These calculated values have been blurred a little, so none is exact

{"compound": "monoclinic HfO2", "system": "N_i–S_O pair", "method": "approximate HSE", "remark": "S_O–N_i(+8) may not be converged; S_O–N_i(+6) may not be converged; S_O–N_i can rearrange into a lower defect; a level of S_O–N_i may be missing", "transition level above valence band (+8/+6) [eV]": 0.65}